Properties predicted by machine learning for possibly hypothetical materials (not first-principles results):

With ML-HSE06, we obtain for antisite Ag on the F sublattice in Rb$_{2}$AgF$_{3}$ in C2/c (remark: further charges may be stable) a charge-state transition level (0/−) referenced to the VBM of 3.15 eV. Calculations on a F dopant on a Te site in RuSbTe in P2$_{1}$/c with ML-HSE06 (remark: further charges may be stable) yield a charge-state transition level (0/−) referenced to the VBM of 0.54 eV. With ML-r2SCAN+rVV10 with HSE06 band edges, we obtain for Ni on Mo's site in MoS2 in R3m (remark: further charges may be stable) a charge-state transition level (0/−) referenced to the VBM of 0.51 eV. With ML-r2SCAN with HSE06 band edges, we obtain for a Se dopant on a F site in BaGaF$_{5}$ in C2/c (remark: further charges may be stable) a charge-state transition level (0/−) referenced to the VBM of 4.50 eV. Calculations on a Mg dopant on an Y site in yttrium orthovanadate in Cmcm with ML-HSE06 (remark: further charges may be stable) yield a charge-state transition level (0/−) referenced to the VBM of 0.86 eV. Calculations on a S interstitial in Zn$_{6}$CuAgS$_{4}$ in R-3m with ML-r2SCAN with HSE06 band edges (remark: further charges may be stable) yield a charge-state transition level (0/−) referenced to the VBM of 0.81 eV. With ML-r2SCAN+rVV10 with HSE06 band edges, we obtain for a Mg dopant on an In site in HgIn$_{2}$TeSe$_{3}$ in P1 (remark: further charges may be stable) a charge-state transition level (0/−) referenced to the VBM of 0.08 eV. With ML-HSE06, we obtain for a S dopant on a F site in rubidium calcium carbonate fluoride in P-62m (remark: further charges may be stable) a charge-state transition level (0/−) referenced to the VBM of 2.91 eV. With ML-r2SCAN with HSE06 band edges, we obtain for antisite S on the Bi sublattice in BiPaS$_{4}$ in Pmc2$_{1}$ (remark: further charges may be stable) a charge-state transition level (0/−) referenced to the VBM of 0.82 eV. Calculations on an Au dopant on a Mg site in Ca$_{2}$MgPN in I-42m with ML-DD-RSH-CAM (remark: further charges may be stable) yield a charge-state transition level (0/−) referenced to the VBM of 0.98 eV. Calculations on a F vacancy defect in CaSb$_{2}$F$_{12}$ in P-1 with ML-r2SCAN+rVV10 with HSE06 band edges (remark: further charges may be stable) yield a charge-state transition level (0/−) referenced to the VBM of 5.53 eV. With ML-DD-RSH-CAM, we obtain for Ag vacancy in Ag2ZnSiS4 in Pc (remark: further charges may be stable) a charge-state transition level (0/−) referenced to the VBM of 0.28 eV. Calculations on a Zn dopant on a Sc site in Ba$_{2}$Sc$_{2}$(B$_{2}$O$_{5}$)(BO$_{3}$)$_{2}$ in C2/c with ML-r2SCAN with HSE06 band edges (remark: further charges may be stable) yield a charge-state transition level (0/−) referenced to the VBM of 1.40 eV. With ML-r2SCAN with HSE06 band edges, we obtain for an Al dopant on a Zr site in La$_{4}$Zr$_{3}$O$_{12}$ in P1 (remark: further charges may be stable) a charge-state transition level (0/−) referenced to the VBM of 1.35 eV. With ML-HSE06, we obtain for a N dopant on a Te site in magnesium orthotellurate in R-3 (remark: further charges may be stable) a charge-state transition level (0/−) referenced to the VBM of 2.05 eV. With ML-HSE06, we obtain for an O dopant on a F site in hydrogen fluoride in I4$_{1}$/amd (remark: further charges may be stable) a charge-state transition level (0/−) referenced to the VBM of 5.26 eV. With ML-r2SCAN with HSE06 band edges, we obtain for a Pb dopant on a Bi site in YBiO$_{3}$ in Pnma (remark: further charges may be stable) a charge-state transition level (0/−) referenced to the VBM of 0.89 eV. Calculations on a N dopant on a Te site in Cu$_{2}$HgSiTe$_{3}$Se in Cm with ML-r2SCAN+rVV10 with HSE06 band edges (remark: further charges may be stable) yield a charge-state transition level (0/−) referenced to the VBM of 0.00 eV. Calculations on a N dopant on a Te site in KIn$_{3}$Te$_{5}$ in P2$_{1}$3 with ML-HSE06 (remark: further charges may be stable) yield a charge-state transition level (0/−) referenced to the VBM of 0.40 eV. Calculations on antisite Na on the F sublattice in ordered Rb$_{0.5}$Na$_{0.5}$LuF$_{4}$ in Cccm with ML-DD-RSH-CAM (remark: further charges may be stable) yield a charge-state transition level (0/−) referenced to the VBM of 9.34 eV. Calculations on N on S's site in Sr2SeS3 in P3m1 with ML-r2SCAN+rVV10 with HSE06 band edges (remark: further charges may be stable) yield a charge-state transition level (0/−) referenced to the VBM of 1.47 eV. Calculations on antisite Mo on the Cu sublattice in Cu$_{3}$MoO$_{6}$ in R3c with ML-r2SCAN with HSE06 band edges (remark: further charges may be stable) yield a charge-state transition level (0/−) referenced to the VBM of 2.79 eV. Calculations on a Zn dopant on a Cu site in rock-salt cupric oxide with ML-r2SCAN (remark: further charges may be stable) yield a charge-state transition level (0/−) referenced to the VBM of 1.16 eV. Calculations on a S vacancy defect in Mg$_{2}$ZnS$_{3}$ in Cc with ML-DD-RSH-CAM (remark: further charges may be stable) yield a charge-state transition level (0/−) referenced to the VBM of 4.54 eV.